Surrogate-model predictions

In(101)/WO₂(111) by estimated r2SCAN+rVV10 (remark: this method has passed no lab check, and failed one on pairs that react) => work of separation 1 J/m²
InTe(110) [Fm3̄m] with a Nb₅Si₃(110) [I4/mcm] overlayer by estimated r2SCAN+rVV10 => work of separation 2.55 J/m²
F-43m GaAs(100) on Cmc21 Bi2SiO5(110) by estimated r2SCAN+rVV10 => work of separation 0.81 J/m²
SnF₃(100) [Fm3̄m] with an YInO₃(101̄0) [P6₃cm] overlayer by estimated r2SCAN+rVV10 => work of separation 1.74 J/m²
ScS(100) [Fm3̄m] with a CuMnAs(100) [P4/nmm] overlayer by estimated r2SCAN+rVV10 => work of separation 1.27 J/m²
Nb₅Si₃(101) [I4/mcm] with a MoO₂(010) [P2₁/c] overlayer by estimated r2SCAN+rVV10 => work of separation 2.54 J/m²
Co(0001)/B-terminated ScB₂(112̄1) by estimated r2SCAN+rVV10 (remark: this method has passed no lab check, and failed one on pairs that react) => work of separation 4.62 J/m²
Nb₅Te₄(100) [I4/m] with a Hf₃Si₂(110) [P4/mbm] overlayer by estimated r2SCAN+rVV10 => work of separation 2.79 J/m²
RbF(100) [Fm3̄m] with a LaLuO₃(100) [Pnma] overlayer by estimated r2SCAN+rVV10 => work of separation 0.65 J/m²
Ir(111)/NaTaO₃(120) by estimated r2SCAN+rVV10 (remark: this method failed a lab check: a work of adhesion's change between two substrates) => work of separation 1.03 J/m²
YAg(110) [Pm3̄m] with a PtCoO₂(011̄2) [R3̄m] overlayer by estimated r2SCAN+rVV10 => work of separation 3.33 J/m²
F-43m InAs(110) on Pnma Ca2Si(011) by estimated r2SCAN+rVV10 => work of separation 1.29 J/m²
C2/c Nb2O5(100) on C2/c LiTa3O8(110) by estimated r2SCAN+rVV10 => work of separation 0.35 J/m²
Na₂PtO₂(011) [Immm] with a Lu(101̄0) [P6₃/mmc] overlayer by estimated r2SCAN+rVV10 (remark: this method failed a lab check: work of separation) => work of separation 1.4 J/m²
CaO₂H₂(0001) [P3̄m1] with an Al(111) [Fm3̄m] overlayer by estimated r2SCAN+rVV10 (remark: this method failed a lab check: work of separation) => work of separation 0.28 J/m²
Sn(101) [I4₁/amd] with a Zn(101̄0) [P6₃/mmc] overlayer by estimated r2SCAN+rVV10 => work of separation 1.05 J/m²